Surrogate-model predictions

ML-estimated r2SCAN+rVV10 predicts that Fm-3m ZrC(100) on R-3m Ti8C5(01-15) has a work of separation of 1.93 J/m². ML-estimated r2SCAN+rVV10 gives a film of cubic Co₂MnSi (110) on tetragonal W₅Si₃ (110) a work of separation of 4.11 J/m². ML-estimated r2SCAN+rVV10 gives P4/mmm FeNi(101) on F-43m InP(111)A (remark: this method failed a lab check: work of separation) a work of separation of 2.23 J/m². ML-estimated r2SCAN+rVV10 gives the Pt (001)/CaWO₄ (001) interface (remark: this method failed a lab check: a work of adhesion's change between two substrates) a work of separation of 0.76 J/m². ML-estimated r2SCAN+rVV10 gives a film of cubic LaSn₃ (110) on orthorhombic TiSi (001) a work of separation of 2.01 J/m². ML-estimated r2SCAN+rVV10 gives a film of rhombohedral LiPb (01-12) on tetragonal SnO₂ (110) (remark: this method failed a lab check: work of separation) a work of separation of 1.57 J/m². ML-estimated r2SCAN+rVV10 gives F-43m BeSe(110) on R-3 MgTiO3(01-12) a work of separation of 1.33 J/m². ML-estimated r2SCAN+rVV10 gives the Ir (111)/CoSi₂ (111) interface (remark: this method has passed no lab check, and failed one on pairs that react) a work of separation of 4.43 J/m². ML-estimated r2SCAN+rVV10 gives the Ca (001)/SrVO₃ (110) interface (remark: this method has passed no lab check, and failed one on pairs that react) a work of separation of 1.78 J/m². ML-estimated r2SCAN+rVV10 predicts that a film of L21 Co₂FeAl (111) on rhombohedral PdCoO₂ (01-12) has a work of separation of 2.66 J/m². ML-estimated r2SCAN+rVV10 predicts that Tl(0001) on B-ended VB2(0001) (aluminium diboride structure) (remark: this method has passed no lab check, and failed one on pairs that react) has a work of separation of 1.58 J/m². ML-estimated r2SCAN+rVV10 gives P-3m1 Ba3MgNb2O9(11-20) on Pa-3 MgTe2(110) a work of separation of 0.79 J/m².